These calculated values have been blurred a little, so none is exact.

Question: For the I-42d AgInSe2(101)/P4_2/ncm AuBr(001) heterointerface, what is the band offset VBM(AgInSe2) − VBM(AuBr) in approximate r²SCAN+rVV10 with HSE06 band edges? Answer: about -0.01 eV.
The entry for the P-4m2 HgCdTe2(100) [zincblende (110)]/P2_1/c SrNb2O6(010) heterointerface records the approximate r²SCAN+rVV10 with HSE06 band edges band offset VBM(HgCdTe2) − VBM(SrNb2O6) as about 3.06 eV.
System: F-43m CdSe(110) on Pnnm CaCl2(010); functional: approximate r²SCAN+rVV10 with HSE06 band edges; band offset VBM(CdSe) − VBM(CaCl2): 2.83 eV.
The band offset VBM(MnS) − VBM(Ta3I7) obtained with approximate r²SCAN+rVV10 with HSE06 band edges for Fm-3m MnS(100) on Cmce Ta3I7(001) is about 0.6 eV.
The approximate r²SCAN+rVV10 with HSE06 band edges functional places the band offset VBM(LuPO4) − VBM(TiO2) for the I4_1/amd LuPO4(100)/P4_2/mnm TiO2(110) heterointerface at -1.8 eV.
